Task: estimate the ML-r²SCAN+rVV10 and r²SCAN result for AlInZnTe₄ in I4̄, tetragonal.
Answer: elastic constant C33 51 GPa